Values estimated by a neural network for known or invented materials (not first-principles results):

Crystal	Space group	System	Functional	Remark	Result
CdY$_3$S$_6$	Ima2	-	ML-DFT (r2SCAN)	-	plasma frequency 1.5 eV
Zr$_3$Ag$_2$	I4/mmm	(112) facet	ML-DFT (r2SCAN)	-	adsorption energy of O by r2SCAN -3.3 eV
SrB$_2$Se$_6$ (2L)	-	-	ML-r2SCAN+rVV10	this method failed a lab check	work of separation 0.35 J/m²
CaGeVO$_4$	Pnma	-	ML-r2SCAN+U+rVV10	-	shear modulus 53 GPa